A fitted model's guesses for materials that may not exist (not calculations)

(SiO$_{2}$)$_{0.76}$(GeO$_{2}$)$_{0.24}$ glass was studied in ML-r2SCAN (remark: a learned potential made the glass), where its static dielectric constant equals 4.17.